Throughout this document, values are a machine-learned model's estimates of what the named functional would produce, not calculations or measurements. Some random noise has been added.

The predicted pair binding strength (energy by which the neutral pair lies below its separate neutral constituents) for the W_Cu substitutional defect next to C on the O sublattice in Cu2O, using ML-HSE06, is 2.2 eV.
The defect-pair binding energy (all species neutral, positive for attraction) that ML-HSE06 assigns to Al2O3 (C2/m) containing one H atom in place of a host O atom and the Na interstitial as nearest neighbours is 2.6 eV.
Evaluating the defect binding energy (pair and separate parts all uncharged, positive means bound) for the nearest-neighbour configuration of the Ag-on-Ti substitution and an extra Al atom between lattice sites in TiO2 (I41/amd) with ML-HSE06 gives 4.7 eV.
If ML-HSE06 is used for Co substituting for Si and Sn on the Si sublattice in adjacent positions in the Si lattice, the resulting pair stabilization energy (energy saved by combining two neutral defects into a neutral complex) is about 0.2 eV.
With ML-r2SCAN, the work of separation after relaxation for the Ni(111)/PtCoO2(01-12) (delafossite structure) stack with H at a dose of 1.3e15 cm^-2 between the layers (remark: not checked against measurements) is 0.93 J/m2.
Property: solute segregation energy (energy with the dopant at its preferred interface site less that with it in the semiconductor); system: a single vanadium interstitial at the plane of contact between Cr and Si(111) (remark: an idealized interface); ML-r2SCAN value: -3.49 eV.
